We used a machine-learned model to estimate what the named method would give for every value below; these are not calculations or measurements. Some random noise has been added.

The ML-r2SCAN value of the film-substrate work of separation (including relaxation, with the impurity remaining on the surface where it is more stable) for a layer of Pt(111) on a substrate of tetragonal zirconia-type ZrO2(001) with oxygen at an areal density of 12.9 nm^-2 sandwiched between them (remark: not checked against measurements) is 0.0 J m⁻².
ML-HSE06 predicts the pairing energy (> 0 is attractive) for neutral defects for C on Ge's site next to P on Ge's site in zinc-blende SiGe (F-43m, an ordered alloy) to be 0.30 eV.
Next is substitutional indium in the interfacial region of HfW2 (relaxed from COD 1538989)/Si(110) (remark: an idealized interface), where ML-r2SCAN puts the bulk-to-interface transfer energy (dopant energy at the best interface site minus that in the semiconductor) at -1.0 eV.
ML-HSE06 predicts the binding energy (positive if they attract) (between neutral defects) for a pair made of a Ba substitutional on Si and a Hf substitutional on Ge (BaSi–HfGe) in zinc-blende SiGe (ordered alloy structure) to be 2.7 eV.
Our ML-r2SCAN+rVV10 estimate of the work of separation (relaxed, with the impurity staying on whichever surface gives the lower energy) for TaSi2(11-21) coated with CuAu(101), with phosphorus at 9.6 atoms per nm² at the boundary (remark: this method has passed no lab check, and failed one on pairs that react) is 1.2 J m⁻².
With the ML-HSE06 functional, the binding energy (positive if they attract) (between neutral defects) for the Se–Na complex (Se$_{C}$–Na$_{i}$) in cubic diamond (carbon) works out to 0.6 eV.
Note on an overlayer of Au(001) on V-ended VB2(0001) with 6.5 atoms of aluminum per square nanometre at the buried interface (remark: not checked against measurements): work of separation after relaxation with ML-r2SCAN is 3.38 J m⁻².
